These calculated values have been blurred a little, so none is exact

Compound; System; Functional; Remark; Binding energy (positive if they attract) (Nb_Hf(+1) + S_O(+4) → Nb_Hf–S_O(+5)) [eV]
monoclinic HfO2; Nb at a Hf site paired with S at an O site; approximate HSE06; a level of Nb_Hf–S_O may be missing; -1.07